A fitted model's guesses.

RbHgPS4 in I-4, tetragonal, at 300 K / ML-r2SCAN meta-GGA / median speed (heat carriers) 1.4 km/s
Cs4HfNb3Cl9O7 in P-1, triclinic, at 300 K / ML-r2SCAN+rVV10 / median speed (heat carriers) 1.6 km/s
ZnSnSbP in Cc, monoclinic, at 300 K / ML-r2SCAN meta-GGA / median speed (heat carriers) 2.2 km/s
Mn3AgBi5Te3Se8 in C2, at 300 K / ML-r2SCAN+rVV10 / median speed (heat carriers) 1.3 km/s
K2Nb6VCl18 in R-3, rhombohedral, at 300 K / ML-r2SCAN+U / median speed (heat carriers) 2.0 km/s
RbBS3 in P2_1/c, monoclinic, at 300 K / ML-r2SCAN meta-GGA / median speed (heat carriers) 1.8 km/s
Mg3Mn4In2Ga4O16 in P-3c1, trigonal, at 300 K / ML-r2SCAN+U / median speed (heat carriers) 3.3 km/s
Sr3V3Cu2F25 in Cc, at 300 K / ML-r2SCAN meta-GGA / median speed (heat carriers) 1.8 km/s
Al3Tl4GaO4 in P6_3mc, hexagonal, at 300 K / ML-r2SCAN meta-GGA / median speed (heat carriers) 1.7 km/s
Ta2FePdSn2 in I-42d, tetragonal, at 300 K / ML-r2SCAN meta-GGA / median speed (heat carriers) 2.5 km/s
Ag6CuB4O10 in P-1, triclinic, at 300 K / ML-r2SCAN meta-GGA / median speed (heat carriers) 1.6 km/s
SnMgSe2 in Pmn2_1, orthorhombic, at 300 K / ML-r2SCAN+rVV10 / median speed (heat carriers) 1.6 km/s
Ti2Co3RhO9 in I-42m, tetragonal, at 300 K / ML-r2SCAN+U / median speed (heat carriers) 3.7 km/s
K2RbLi3In3F15 in P-1, triclinic, at 300 K / ML-r2SCAN meta-GGA / median speed (heat carriers) 2.0 km/s
Li7TaO6 in R3, rhombohedral, at 300 K / ML-r2SCAN meta-GGA / median speed (heat carriers) 3.7 km/s
Cu2B2O5 in P21/c, at 300 K / ML-r2SCAN meta-GGA / median speed (heat carriers) 2.9 km/s